1. Hg3Cu2Zr3Mg2 (R-3m): ML-r2SCAN meta-GGA estimated energy band gap 0.00 eV
2. TlMnSbO6 (C2/c): ML-r²SCAN+U effective hole mass 4.6 m_e
3. glassy BaO-doped SiO2 (7 mol% BaO): ML-r²SCAN+rVV10 (remark: a learned potential made the glass) formation energy relative to the pure elements -3.01 eV per atom
4. NaI(110)/RbO(011) junction: ML-r²SCAN+rVV10 with HSE06 band edges valence band offset Ev(NaI) − Ev(RbO) -2.99 eV